# Properties predicted by machine learning for known or invented materials (not calculations)

Formula & Space group & Functional & Photovoltaic efficiency limit of a 0.5 μm film from direct optical transitions [%] \\
\hline
KCdSbBr6 & P312 & ML-r2SCAN+rVV10 shifted to the HSE06 gap & 1 \\
As2H10CSe3O12 & P-1 & ML-r2SCAN+rVV10 shifted to the HSE06 gap & 0 \\
ThBr3I & C2/m & ML-r2SCAN+rVV10 shifted to the HSE06 gap & 0 \\
Rb3As4Os3O9F12 & P-1 & ML-r2SCAN+rVV10 shifted to the HSE06 gap & 13 \\